compound, symmetry, functional, result
rhombohedral Cs₂V₃Si₂Sb₃, R3̄m, ML-r2SCAN+rVV10, magnetization 0.003 T
tetragonal zinc gallium selenide (ZnGa₂Se₄), I4̄, ML-DFT (r2SCAN), frequency of the most intense IR-active phonon 229 cm^-1